Properties predicted by machine learning for materials that may not exist

Formula	Symmetry	System	Method	Result
ordered Hf0.5Zr0.5Ge	Pmc2_1	(102) slab	an ML model of the study of adsorption in HSE06 (starting from r²SCAN+rVV10's structures)	hybrid-DFT (HSE06) adsorption energy for *S -1.8 eV
KCuTiSe3	Cmcm	(041) slab	an ML model of the study of adsorption in HSE06 (starting from r²SCAN's structures)	CO adsorption energy (HSE06) -0.5 eV